# Approximate values from a learned model for possibly hypothetical materials

Calculations on the Ge–Ga exchange defect in TaGa₂Ge₂ in Pn3̄m, cubic (charge: 0) with ML-r²SCAN yield an energy to exchange two nearby atoms of 0.18 eV.
Calculations on Sb and Ga on each other's sites in Ga3Sb17 in Imm2 (charge: 0) with ML-r²SCAN+rVV10 yield an energy to exchange two nearby atoms of 0.76 eV.
Calculations on the Si–Co exchange defect in TmCoSi in P4/nmm, tetragonal (charge: 0) with ML-r²SCAN yield an energy to exchange two nearby atoms of 2.78 eV.
With ML-r²SCAN, we obtain for the Nb–La exchange defect in La₂NbPd₉ in P4/mmm, tetragonal (charge: 0) an energy to exchange two nearby atoms of 1.28 eV.
With ML-r²SCAN, we obtain for the Ga–Ge exchange defect in Y₂Rh₄GaGe₃ in P4̄m2, tetragonal (charge: 0) an energy to exchange two nearby atoms of -0.07 eV.
With ML-r²SCAN, we obtain for the Ce–Th exchange defect in CeTh₂S₃ in P3̄m1, trigonal (charge: 0) an energy to exchange two nearby atoms of 0.15 eV.
Calculations on the Cd–Al exchange defect in CdAlSbS in R3m, rhombohedral (charge: 0) with ML-r²SCAN+rVV10 yield an energy to exchange two nearby atoms of 1.37 eV.
Calculations on the Sb–Co exchange defect in cobalt monoantimonide in Cmcm, orthorhombic (charge: 0) with ML-r²SCAN yield an energy to exchange two nearby atoms of 3.78 eV.
With ML-r²SCAN, we obtain for the Ge–Pt exchange defect in platinum digermanide in Pa3̄, cubic (charge: 0) an energy to exchange two nearby atoms of 1.95 eV.
Calculations on the Ge–Lu exchange defect in Lu₂Ge in Pnma, orthorhombic (charge: 0) with ML-r²SCAN yield an energy to exchange two nearby atoms of 4.09 eV.
Calculations on the S–Se exchange defect in Ni₂SeS in I4̄2d, tetragonal (charge: 0) with ML-r²SCAN+rVV10 yield an energy to exchange two nearby atoms of 0.25 eV.
With ML-r²SCAN, we obtain for Pd and O on each other's sites in PdO in P63/mmc (charge: 0) an energy to exchange two nearby atoms of 5.66 eV.
Calculations on Pt and Au on each other's sites in Ca7ZrPt2Au in P4mm (charge: 0) with ML-r²SCAN yield an energy to exchange two nearby atoms of -0.07 eV.
Calculations on the Ga–Cs exchange defect in CsGaSb₂ in Pna2₁, orthorhombic (charge: 0) with ML-r²SCAN yield an energy to exchange two nearby atoms of 2.40 eV.
Calculations on the F–O exchange defect in La(SeO₃)F in P1, triclinic (charge: 0) with ML-r²SCAN yield an energy to exchange two nearby atoms of 1.99 eV.
Calculations on the Mg–Po exchange defect in Mg₃ZnPo₄ in F4̄3m, cubic (charge: 0) with ML-r²SCAN+rVV10 yield an energy to exchange two nearby atoms of 5.05 eV.